These calculated values have been blurred a little, so none is exact.

The approximate r2SCAN+rVV10 with HSE06 band edges result for the E_v(MoTe2) - E_v(ZrSeS) of the 2D heterostructure ZrSeS/MoTe2 (remark: this method failed a lab check: barrier for holes) is about 1.0 eV.
At the approximate r²SCAN level, the energy barrier for three-dimensional migration for migration of the Co(W)–V(W) pair in W is about 1.75 eV.
Using approximate PBE0, we find that the transition level ε(−/2−) measured from the VBM for a boron–vacancy defect pair (B(N)–V(N)) in hexagonal BN (remark: B_N–v_N(-1) has rearranged away from the named sites; B_N–v_N(-2) has rearranged away from the named sites) is about 5.25 eV.
Approximate HSE energy barrier for three-dimensional migration for migration of the Be(Ga)–V(Ga) pair in GaP (q=-4) (remark: The guest and the vacancy have formal charges of one sign, so they may repel, and be kept together only by the definition): about 2.44 eV.
The predicted transition level ε(+/−) measured down from the CBM for an arsenic–oxygen defect pair (As(Ga)–O(As)) in GaAs, using approximate HSE, is about 0.27 eV.
